Source of all values: a machine-learned model estimating the named method's output, not calculations or measurements. Some random noise has been added.

For boron substituting for Si located at the Si(110)/Au boundary (remark: an idealized interface), ML-predicted r2SCAN gives the interfacial segregation energy as -0.27 eV.
For beryllium substituting for Si at the junction of PdCu3 (relaxed from COD 5910109) and SiGe(110) (remark: an idealized interface), ML-predicted r2SCAN gives the segregation energy (minimum dopant energy over interface sites minus its energy within the semiconductor) as -1.18 eV.
The interfacial segregation energy that ML-predicted r2SCAN assigns to one phosphorus atom in place of a host Si atom at the interface of Ti2In5 on Si(111) (remark: an idealized interface) is about -1.2 eV.
Based on ML-predicted r2SCAN, the interfacial segregation energy for one silver atom in an interstitial position where a-Sc0.6La0.4O1.5 meets Si(001) (remark: an idealized interface; a learned potential made the glass) is estimated at -1.4 eV.
Evaluating the dopant segregation energy (positive if the dopant prefers the semiconductor interior to every interface site) for bismuth on the Si sublattice placed at the Au (fcc)-on-SiGe(001) interface (remark: an idealized interface) with ML-predicted r2SCAN gives -1.4 eV.
Turning to substitutional indium on the Si site sitting between the TaRh3 film and the Si(001) surface (remark: an idealized interface), the ML-predicted r2SCAN minimum segregation energy (interface minus semiconductor interior, at the most favourable site) amounts to -1.3 eV.
The predicted segregation energy (best interface site versus semiconductor bulk, negative values favour pile-up) for the silver interstitial at the interface that Si(111) forms with Lu (remark: an idealized interface), using ML-predicted r2SCAN, is -2.9 eV.
ML-predicted r2SCAN solute segregation energy (energy with the dopant at its preferred interface site less that with it in the semiconductor) for ScGa on SiGe(110) with indium on a host lattice site at the interface (remark: an idealized interface): -1.3 eV.
Going by ML-predicted r2SCAN, the minimum segregation energy (interface minus semiconductor interior, at the most favourable site) for a single fluorine interstitial sitting between the ReSi (relaxed from COD 4124670) film and the Si(111) surface (remark: an idealized interface) should be -2.3 eV.
Evaluating the dopant segregation energy (positive if the dopant prefers the semiconductor interior to every interface site) for a substitutional carbon atom placed at the a-Al2Ti2O7-on-Si(001) interface (remark: an idealized interface; a learned potential made the glass) with ML-predicted r2SCAN gives -1.5 eV.
Modelling substitutional sulfur located at the Ge(110)/NiSi boundary (remark: an idealized interface) with ML-predicted r2SCAN, one finds that the interfacial segregation energy is -2.7 eV.
For manganese at an interstitial site located at the Si(001)/Ta2Ni (relaxed from COD 1524530) boundary (remark: an idealized interface), the ML-predicted r2SCAN interface segregation energy (lowest-energy interface site minus semiconductor bulk site) is -3.5 eV.
For the bulk-to-interface transfer energy (dopant energy at the best interface site minus that in the semiconductor) for substitutional phosphorus on the Si site at the ScIr2 (relaxed from COD 2310175)/SiGe(110) interface (remark: an idealized interface), the ML-predicted r2SCAN value is -1.06 eV.
ML-predicted r2SCAN solute segregation energy (energy with the dopant at its preferred interface site less that with it in the semiconductor) for beryllium substituting for Ge at the interface that Ge(110) forms with V3Ge (remark: an idealized interface): -0.73 eV.
With ML-predicted r2SCAN, the bulk-to-interface segregation energy for the As_Si substitutional defect at the boundary between SiGe(110) and a film of V3Ge (remark: an idealized interface) is -1.10 eV.
